{"compound": "Ca6In2Ga3Si6Ag", "space_group": "Cm", "method": "ML-DFT (r2SCAN)", "bulk over shear modulus": 1.52}
{"compound": "Zr4Ge3", "space_group": "Cmmm", "method": "ML-DFT (r2SCAN)", "bulk over shear modulus": 1.62}
{"compound": "Li4Mg2Bi3Se3Br11", "space_group": "P1", "method": "ML-r2SCAN+rVV10", "bulk over shear modulus": 1.87}
{"compound": "YIrCa2", "space_group": "Cmcm", "method": "ML-DFT (r2SCAN)", "bulk over shear modulus": 2.12}